Estimated by a model fitted to DFT

surrogate HSE06 gives Ba in place of one Zr atom paired with Si on the Zr site in monoclinic ZrO2 (space group P21/c) a complex binding energy for total charge +1 of 1.65 eV.